compound & space group & functional & average LTC at 300 K excluding isotope scattering, from r2SCAN Boltzmann transport calculations [W/m·K] \\
\hline
CaGe$_4$S$_9$ & No. 5 & ML-r2SCAN meta-GGA & 1.00 \\